Correction: the ML-estimated electrical resistivity of Ba24Si136 is 210 μΩ cm.

// EuMnBi: ML-estimated electrical resistivity is 1701 μΩ-cm